Estimates, from a fitted model

# ML-estimated thermal conductivity k [W/m·K]; ML-estimated microhardness [GPa]
CuAsPd | 11.5 2.77
Mg6HgZn3Te10 | 1.44 1.28
Sm1.99Ni0.01O3 | 3.30 7.6
Zn0.97Be0.03S (F-43m) | 10.9 2.30
Nb4SiTe2.8Se1.2 | 1.09 4.73
InAg2As3Se7 | 0.56 0.97
CaMg(RuO3)2 | 3.67 12.1
Gd6TeO12 (R-3) | 2.53 8.3
SrGa2GeS6 | 1.01 4.96
PtSi2 | 30.1 10.3
LiBiSe2 | 0.81 0.98
Sc2Ge2O7 | 7.2 9.5
SrPr2Y4Hf4O18 | 1.84 10.9
P3Pt | 23.0 11.9
Pr2Hf4O11 | 2.67 10.3
Cd0.97Be0.03Se (F-43m) | 4.49 0.92